## B5O10YZn (space group P21/c, monoclinic)
ML-r2SCAN meta-GGA results
bulk modulus B0: 158 GPa

## Ag3SbSe4 (01-15) surface (space group R-3m, rhombohedral)
an ML model of the study of adsorption in HSE06 (starting from r2SCAN+rVV10's structures) results
DFT-HSE06 adsorption energy of atomic oxygen: 1.92 eV

## Ca2MnO9Zr3 (space group P-3, trigonal)
ML-GW (G0W0@r2SCAN) results
estimated E_gap: 4.50 eV

## Ca3LiO (space group P4/nmm, tetragonal)
ML-r2SCAN+rVV10 results
estimated E_gap: 0.00 eV